# Properties predicted by machine learning for possibly hypothetical materials (not first-principles results)

We ran ML-r2SCAN+rVV10 with HSE06 band edges on the tetragonal GeO2(100)/orthorhombic PdSe2(001) interface and found that its VBO (GeO2 relative to PdSe2) is -3.60 eV.
We ran ML-r2SCAN+rVV10 with HSE06 band edges on the tetragonal CuGaTe2(110)/cubic In2O3(100) interface and found that its VBO (CuGaTe2 relative to In2O3) is 2.66 eV.
When P21/m ZrSe3(101) on C2/c LaNbO4(110) is calculated with ML-r2SCAN+rVV10 with HSE06 band edges, the VBO (ZrSe3 relative to LaNbO4) is 1.29 eV.
When the tetragonal Ca4Sb2O(001)/tetragonal BaTiO3(110) interface is calculated with ML-r2SCAN+rVV10 with HSE06 band edges, the VBO (Ca4Sb2O relative to BaTiO3) is 3.43 eV.
We ran ML-r2SCAN+rVV10 with HSE06 band edges on the B1 KF(100)/trigonal SrMg2Sb2(0001) interface and found that its VBO (KF relative to SrMg2Sb2) is -6.40 eV.
When Fm-3m Mg2Sn(110) on Pm-3m SrTiO3(110) is calculated with ML-r2SCAN+rVV10 with HSE06 band edges, the VBO (Mg2Sn relative to SrTiO3) is 3.44 eV.
When the tetragonal PbClF(001)/m-LaVO4(010) interface, lattice match 2 is calculated with ML-r2SCAN+rVV10 with HSE06 band edges, the VBO (PbClF relative to LaVO4) is 0.57 eV.
We ran ML-r2SCAN+rVV10 with HSE06 band edges on F-43m ScPdSb(100) on Fm-3m AgCl(100), fit 2 and found that its VBO (ScPdSb relative to AgCl) is 2.27 eV.
When Pbcm PbO(100) on Pmn21 AgCd2GaS4(100) is calculated with ML-r2SCAN+rVV10 with HSE06 band edges, the VBO (PbO relative to AgCd2GaS4) is 0.83 eV.
When the orthorhombic BaI2(100)/wolframite-type InNbO4(11-1) interface is calculated with ML-r2SCAN+rVV10 with HSE06 band edges, the VBO (BaI2 relative to InNbO4) is 1.83 eV.
When the rhombohedral Cs2O(0001)/cubic BaO(100) interface is calculated with ML-r2SCAN+rVV10 with HSE06 band edges, the VBO (Cs2O relative to BaO) is 1.83 eV.
When R3m GeTe(11-20) on F-43m SiGe(110) is calculated with ML-r2SCAN+rVV10 with HSE06 band edges, the VBO (GeTe relative to SiGe) is 0.13 eV.
When the scheelite-type SrZnF4(001)/tetragonal PbClF(001) interface is calculated with ML-r2SCAN+rVV10 with HSE06 band edges, the VBO (SrZnF4 relative to PbClF) is -2.39 eV.
When the cubic BaSnO3(100)/Li3TaS4(001) [C2/c] interface is calculated with ML-r2SCAN+rVV10 with HSE06 band edges, the VBO (BaSnO3 relative to Li3TaS4) is -1.46 eV.
When R-3m CuAlO2(01-12) on F-43m LiAlGe(100) is calculated with ML-r2SCAN+rVV10 with HSE06 band edges, the VBO (CuAlO2 relative to LiAlGe) is -2.42 eV.
We ran ML-r2SCAN+rVV10 with HSE06 band edges on R3m InSe(0001) on P42/nmc Zn3P2(101), fit 2 and found that its VBO (InSe relative to Zn3P2) is -1.15 eV.
We ran ML-r2SCAN+rVV10 with HSE06 band edges on the trigonal BaMg2P2(0001)/cubic BaS(100) interface and found that its VBO (BaMg2P2 relative to BaS) is 1.39 eV.
We ran ML-r2SCAN+rVV10 with HSE06 band edges on the tetragonal SnO2(110)/orthorhombic Rh2O3(100) interface and found that its VBO (SnO2 relative to Rh2O3) is -1.75 eV.
We ran ML-r2SCAN+rVV10 with HSE06 band edges on the trigonal BaSb2O6(10-11)/tetragonal SnO2(110) interface, lattice match 3 and found that its VBO (BaSb2O6 relative to SnO2) is -0.42 eV.
When the cubic RbMnF3(100)/anti-K2NiF4-type Ca4Bi2O(001) interface is calculated with ML-r2SCAN+rVV10 with HSE06 band edges, the VBO (RbMnF3 relative to Ca4Bi2O) is -4.05 eV.
We ran ML-r2SCAN+rVV10 with HSE06 band edges on Pm-3m KTaO3(110) on P4/mmm K2PdCl4(201) and found that its VBO (KTaO3 relative to K2PdCl4) is -0.12 eV.
When P42/mnm GeO2(100) on I-42d CuAlTe2(001) is calculated with ML-r2SCAN+rVV10 with HSE06 band edges, the VBO (GeO2 relative to CuAlTe2) is -3.10 eV.
We ran ML-r2SCAN+rVV10 with HSE06 band edges on P-3m1 CaI2(0001) on P-3m1 BaMg2Sb2(0001) and found that its VBO (CaI2 relative to BaMg2Sb2) is -3.17 eV.
When I-42d CuGaSe2(101) on Pcca BiGaO3(100) is calculated with ML-r2SCAN+rVV10 with HSE06 band edges, the VBO (CuGaSe2 relative to BiGaO3) is 1.84 eV.
We ran ML-r2SCAN+rVV10 with HSE06 band edges on the cubic RbCl(100)/ferroelectric orthorhombic HfO2(110) interface and found that its VBO (RbCl relative to HfO2) is -0.85 eV.
When the hexagonal CuScO2(10-10)/cubic InAs(100) interface is calculated with ML-r2SCAN+rVV10 with HSE06 band edges, the VBO (CuScO2 relative to InAs) is -1.57 eV.
We ran ML-r2SCAN+rVV10 with HSE06 band edges on the orthorhombic LaGaO3(100)/orthorhombic Bi2SiO5(110) interface and found that its VBO (LaGaO3 relative to Bi2SiO5) is -0.48 eV.
When P-43n Ag3PO4(110) on Pca21 Bi2MoO6(100) is calculated with ML-r2SCAN+rVV10 with HSE06 band edges, the VBO (Ag3PO4 relative to Bi2MoO6) is 1.02 eV.
We ran ML-r2SCAN+rVV10 with HSE06 band edges on the tetragonal Si3Ge(112) [diamond structure (110)]/orthorhombic SrSi6N8(100) interface and found that its VBO (Si3Ge relative to SrSi6N8) is 2.38 eV.
We ran ML-r2SCAN+rVV10 with HSE06 band edges on the trigonal Sm2O2S(0001)/cubic K2PtCl6(100) interface (remark: 4f levels left out) and found that its VBO (Sm2O2S relative to K2PtCl6) is 1.40 eV.
When the orthorhombic ScAlN2(010) [wurtzite (10-10)]/cubic BP(110) interface, lattice match 2 is calculated with ML-r2SCAN+rVV10 with HSE06 band edges, the VBO (ScAlN2 relative to BP) is -1.76 eV.
When P2/c LuTaO4(010) on P43212 Cu2S(101) is calculated with ML-r2SCAN+rVV10 with HSE06 band edges, the VBO (LuTaO4 relative to Cu2S) is -3.32 eV.